Surrogate-model predictions for materials that may not exist (not first-principles results).

ML-r2SCAN + SOC run on cubic K2NiHgBr6 in #225 finished: spin-splitting coefficient αVB = 0.0000 eV Å
ML-r2SCAN + SOC run on orthorhombic CsHg3Sb2Br3 in #57 finished: spin-splitting coefficient αVB = 0.0000 eV Å
ML-r2SCAN + SOC run on monoclinic C10H10CoN4O4 in #14 finished: spin-splitting coefficient αVB = 0.0000 eV Å
ML-r2SCAN + SOC run on orthorhombic Ga2SiTe5 in #36 finished: spin-splitting coefficient αVB = 0.3523 eV Å
ML-r2SCAN + SOC run on MgCd2ZnS4 in Pc finished: spin-splitting coefficient αVB = 0.0635 eV Å
ML-r2SCAN + SOC run on K3LiCr2O8 in P-3m1 finished: spin-splitting coefficient αVB = 0.0000 eV Å
ML-r2SCAN + SOC run on tetragonal Cs2LiBr5 in #107 finished: spin-splitting coefficient αVB = 0.1028 eV Å
ML-r2SCAN + SOC run on NaIO4 in I41/a finished: spin-splitting coefficient αVB = 0.0000 eV Å
ML-r2SCAN + SOC run on monoclinic TlIn3S5 in #12 finished: spin-splitting coefficient αVB = 0.0000 eV Å
ML-r2SCAN + SOC run on tetragonal K2TiBr2Cl4 in #139 finished: spin-splitting coefficient αVB = 0.0000 eV Å
ML-r2SCAN + SOC run on monoclinic RbCuHfN2S in #14 finished: spin-splitting coefficient αVB = 0.0000 eV Å
ML-r2SCAN + SOC run on monoclinic Te2Rb2 in #14 finished: spin-splitting coefficient αVB = 0.0000 eV Å
ML-r2SCAN + SOC run on monoclinic Ba2Mg(BrO3)2 in #12 finished: spin-splitting coefficient αVB = 0.0000 eV Å
ML-r2SCAN + SOC run on hexagonal SrIn2N2 in #194 finished: spin-splitting coefficient αVB = 0.0000 eV Å
ML-r2SCAN + SOC run on monoclinic InAsSe4 in #15 finished: spin-splitting coefficient αVB = 0.0000 eV Å
ML-r2SCAN + SOC run on monoclinic MgAl4O7 in #15 finished: spin-splitting coefficient αVB = 0.0000 eV Å
ML-r2SCAN + SOC run on trigonal Cs2DyCl5 in #147 finished: spin-splitting coefficient αVB = 0.0000 eV Å
ML-r2SCAN + SOC run on tetragonal BaZn3O4 in #140 finished: spin-splitting coefficient αVB = 0.0000 eV Å
ML-r2SCAN + SOC run on trigonal MgTiMoO6 in #163 finished: spin-splitting coefficient αVB = 0.0000 eV Å
ML-r2SCAN + SOC run on monoclinic CsRbY2F8 in #12 finished: spin-splitting coefficient αVB = 0.0000 eV Å
ML-r2SCAN + SOC run on tetragonal Rb2PoI6 in #87 finished: spin-splitting coefficient αVB = 0.0000 eV Å
ML-r2SCAN + SOC run on V2OF8 in P2/c finished: spin-splitting coefficient αVB = 0.0000 eV Å
ML-r2SCAN + SOC run on Mg2ScTe3AsO12 in P-1 finished: spin-splitting coefficient αVB = 0.0000 eV Å
ML-r2SCAN + SOC run on trigonal Ba3Ga2ZrO8 in #164 finished: spin-splitting coefficient αVB = 0.0000 eV Å
ML-r2SCAN + SOC run on Na3ICl2 in P-3m1 finished: spin-splitting coefficient αVB = 0.0000 eV Å
ML-r2SCAN + SOC run on triclinic Rb2ZrSe3 in #2 finished: spin-splitting coefficient αVB = 0.0000 eV Å
ML-r2SCAN + SOC run on LaNdSe3 in Pnma finished: spin-splitting coefficient αVB = 0.0000 eV Å
ML-r2SCAN + SOC run on hexagonal BaZrN2 in #194 finished: spin-splitting coefficient αVB = 0.0000 eV Å
ML-r2SCAN + SOC run on tetragonal K14Ba3As9Au7O36 in #100 finished: spin-splitting coefficient αVB = 0.0691 eV Å
ML-r2SCAN + SOC run on monoclinic Li2HfO3 in #12 finished: spin-splitting coefficient αVB = 0.0000 eV Å
ML-r2SCAN + SOC run on orthorhombic LiCdCl3 in #62 finished: spin-splitting coefficient αVB = 0.0000 eV Å
ML-r2SCAN + SOC run on monoclinic Ba3LiSb2P in #14 finished: spin-splitting coefficient αVB = 0.0000 eV Å